Approximate values: calculated results with some random noise added.

Turning to P in place of As at the interface of Al0.5Ga0.5As on GaAs(001) (1.56×10¹⁴ per cm²), the approximate r²SCAN segregation energy (from the interior of Al0.5Ga0.5As) amounts to -0.02 eV.
Going by approximate PBE0, the transition level above valence band (-2/-4) for a Ge_Zr-O_i pair in monoclinic ZrO2 (#14) should be about 3.83 eV.
The approximate HSE prediction for the migration barrier (in all three dimensions) of interstitial vanadium diffusion in GaAs (#216, zinc-blende, 2+ charge state, unpaired electrons: 3) is 1.3 eV.
If you need the shift of the electron barrier for As for Si in the film (site 9, with 6 Ti and 3 Si as neighbours) at a contact of amorphous Ti0.50Si0.50 on Si, sample 1, approximate r2SCAN (Ansatz, unrelaxed, k points: 4) gives about 0.04 eV.
We consider Ge in place of Ga or In at the interface of In0.25Ga0.75As on GaAs(001) (1.56×10¹⁴ per cm²), for which the approximate r²SCAN segregation energy (from the interior of GaAs) is 0.0 eV.
At the approximate r²SCAN level, the vacancy formation energy for Nb migration by the vacancy mechanism in Ta (Im-3m, bcc, on Ta's site, paired with a vacancy of Ta) is about 2.96 eV.
Modelling an Al_Si-Ti_Si pair in beta-Si3N4 with approximate HSE, one finds that the binding energy (positive if they attract) (between neutral defects) is -0.2 eV.
For a system consisting of N incorporated on Ge or Si sites at the boundary between the Si0.5Ge0.5 layer and the underlying Si(001) (1.69×10¹⁴ cm⁻²) (remark: another sort of site lies lower; the alloy is an ordered stand-in), the approximate HSE energy relative to the main interface site (in place of Si, in the first atomic layer of Si0.5Ge0.5) is 0.0 eV.
Checked the approximate HSE segregation energy (from the interior of Si) for Na_i at the Ge/Si(110) heterointerface (1.59×10¹⁴ cm⁻²) and got -0.40 eV.
Within the approximate r²SCAN approximation, the upper bound on the migration barrier (within the (2 0 1) plane) for the fluorine–vacancy pair moving on the oxygen sublattice in Al2O3 (#12, θ-phase, 1+ charge state) (remark: At the highest saddle the closed shell isn't the lowest electronic state) takes the value 5.14 eV.
